Machine-learning estimates, not calculations

With ML-estimated HSE06, we obtain for Ag on Ga's site next to Y on Ga's site in β-Ga2O3 [C2/m] a binding energy (positive if they attract) (between neutral defects) of 0.15 eV. Calculations on a Nb–In defect pair ($\mathrm{Nb_{Y}}$–$\mathrm{In_{Y}}$) in cubic yttrium oxide with surrogate HSE06 yield a binding energy (positive if they attract) (Fermi level at mid-gap) of 0.25 eV. With ML-estimated r2SCAN, we obtain for vacancy-assisted diffusion of substitutional Be on Ti sites in tetragonal titanium dioxide [No. 136] (rutile, q=-6) a migration barrier of 1.5 eV. Calculations on a C–Ag defect pair ($\mathrm{C_{Si}}$–$\mathrm{Ag_{Si}}$) in 4H-silicon carbide with ML-predicted HSE06 yield a binding energy (positive if they attract) (Ag_Si(+1) + C_Si(0) → Ag_Si–C_Si(+1)) of 0.65 eV. With estimated HSE06, we obtain for interstitial Cu next to interstitial Li in diamond cubic Si [Fd-3m] (remark: shallow levels aren't counted) a transition level below conduction band (+2/+1) of 0.54 eV. With ML-estimated HSE06, we obtain for a Sn–Ga defect pair ($\mathrm{Sn_{Zn}}$–$\mathrm{Ga_{Zn}}$) in wurtzite zinc oxide [No. 186] (remark: shallow levels aren't counted) a transition level above valence band (+2/+1) of 2.09 eV. Calculations on a Fe–Mg defect pair ($\mathrm{Fe_{i}}$–$\mathrm{Mg_{Sc}}$) in C-type scandium oxide with surrogate HSE06 (remark: shallow levels aren't counted) yield a transition level above valence band (+2/+1) of 1.93 eV. With ML-HSE06, we obtain for a H–Mg defect pair ($\mathrm{H_{i}}$–$\mathrm{Mg_{Al}}$) in cubic aluminum arsenide a binding energy (positive if they attract) (Fermi level at the valence band's top) of 0.75 eV. Calculations on Co migration by the interstitial mechanism in HfO2 [P21/c] (monoclinic, charge +1) with ML-estimated r2SCAN yield a migration barrier of 2.97 eV. With ML-estimated HSE06, we obtain for a P–Au defect pair ($\mathrm{P_{C}}$–$\mathrm{Au_{C}}$) in cubic carbon [No. 227] (remark: shallow levels aren't counted) a transition level above valence band (0/-1) of 2.94 eV. With ML-predicted r2SCAN, we obtain for vacancy-assisted diffusion of substitutional I on O sites in trigonal lanthanum oxide [No. 164] (hexagonal, q=+3) a migration barrier of 1.95 eV. Calculations on a Li–Cd defect pair ($\mathrm{Li_{Ga}}$–$\mathrm{Cd_{Ga}}$) in cubic gallium phosphide with estimated HSE06 yield a binding energy (positive if they attract) (Fermi level at mid-gap) of -0.67 eV.